barium hafnium zirconium selenide (Ba3HfZr2Se9) in No. 164, temperature: 300 K by ML-r2SCAN → isotopically pure lattice thermal conductivity 1.30 W/(m K)
MgTi4O9 in P4/n, at 300 K by ML-r2SCAN+U → isotopically pure lattice thermal conductivity 4.4 W/(m K)
Cu2AuSiP7 in No. 2 by ML-r2SCAN → mean lattice thermal conductivity with one isotope of each element at 300 K by the Boltzmann equation in r2SCAN 1.84 W/(m K)
Ga4Zr3O12 in C2/m, temperature: 300 by ML-r2SCAN → mean lattice thermal conductivity with one isotope of each element at 300 K by the Boltzmann equation in r2SCAN 7.3 W/(m K)